Output of a DFT surrogate for known or invented materials (not first-principles results)

ML-r2SCAN predicts that a (100) slab of Ti4La4CuO15 (Cmc21) has a surface energy of 1.17 J/m².

ML-r2SCAN+rVV10 with HSE06 band edges predicts that the rhombohedral GaF3 (11-20)/orthorhombic PbZrO3 (100) heterojunction has a valence offset (film less substrate) of -5.42 eV.

ML-r2SCAN+rVV10 with HSE06 band edges predicts that the monoclinic As2Te3 (001)/orthorhombic CsPbBr3 (010) heterojunction, coincidence cell 2 has a valence offset (film less substrate) of 0.59 eV.

ML-r2SCAN gives a neutral vacant Mn site (Va_Mn) in Rh9Fe2Mn (P4/mmm) (Mn-rich conditions) a defect formation energy of 2.73 eV.

ML-r2SCAN+U predicts that W2GdO8F (P21) (evaluated at temperature T = 300 K) has an isotopically pure lattice thermal conductivity of 1.49 W/(m K).

ML-r2SCAN gives Ga2AlLi9Rb6O12 (P21/c) (evaluated at temperature T = 300 K) an isotopically pure lattice thermal conductivity of 1.31 W/(m K).

an ML model of the study of adsorption in HSE06+D4 (starting from r2SCAN's structures) gives a (110) slab of NiNb3 (Pm-3n) an adsorption energy of CO by HSE06+D4 of -3.10 eV.

ML-r2SCAN gives a (013) slab of GaAu2 (Pnma) a surface energy of 0.70 J/m².

ML-HSE06 with spin–orbit coupling gives Si0.5Ge0.5/Si0.03125Ge0.875Sn0.09375 on Si0.75Ge0.25(001) (remark: this method failed a lab check) a hole barrier from the first layer into the second of -0.71 eV.

ML-r2SCAN predicts that La4As3S (Cmmm) has an estimated band gap of 0.00 eV.

ML-r2SCAN predicts that Cd3PbO4 (Pmn21) (evaluated at temperature T = 300 K) has an isotopically pure lattice thermal conductivity of 2.51 W/(m K).

ML-r2SCAN+rVV10 with HSE06 band edges predicts that the GaSe (0001) [P-6m2]/trigonal SnS2 (0001) heterojunction has a valence offset (film less substrate) of 1.80 eV.